ML-r²SCAN+rVV10 shifted to the HSE06 gap gives trigonal Bi₂CeLi₂Na [P3̄m1, no. 164] an efficiency of an ideal solar cell 0.5 μm thick by direct absorption of 12.8 %.